Estimates for ideal, clean interfaces

Q: What does estimated r²SCAN+rVV10 give for I-42m Ag2ZnSnS4(001) on Fm-3m LiF(100)?
A: The interfacial work of separation is 0.3 J/m^2.

Task: estimate the estimated r²SCAN+rVV10 result for P4/mmm CoPt(101) on I41/amd WB(001).
Answer: interfacial work of separation 4.4 J/m^2